Estimates, from a fitted model

# ML-estimated work function [eV]; ML-estimated Young's modulus [GPa]; ML-estimated average atomic volume [Å³]; ML-estimated Debye temperature [K]
RbCa(NH2)3: 3.57 39.2 11.9 344
Ba2Sr4Sn3: 2.55 37.6 40 182
Y0.9Sm0.1C0.99: 2.77 145 17.1 435
GdTc6: 4.04 191 16.4 300
Cu2W2N3: 4.51 252 11.0 369
La0.6Pr0.4B6.09: 2.62 311 10.2 745
Ca3Cu18MoW3: 3.65 125 14.7 286
Ge2Co: 4.76 176 14.4 397
La0.5Sr0.5B6: 2.63 342 10.1 846
GeO (germanium monoxide): 5.52 74 15.0 380
Cd3HgMgAl2Se8: 5.27 46.2 26 195
SbS2: 4.91 42.5 24 218
HoScHg3Cl4O4: 5.34 47.7 19.5 183
SmGa6: 4.03 84 19.6 282
Ga3Fe6Pd2: 4.35 140 13.2 324
Zr3Ga5Rh3: 4.11 194 16.4 348
Al1.99Si0.01O3: 4.85 418 8.6 1026
PrCu0.3B5.57: 3.16 331 10.1 766
V2Ru (P-3m1): 4.53 290 13.5 496
AlSi2: 4.66 114 17.4 511
CoB6: 5.37 352 7.3 966
Ta0.6Hf0.4C: 3.69 508 11.5 573
Cu0.7Ni0.3: 4.78 159 11.5 379
NaTe2: 4.55 23.1 32 153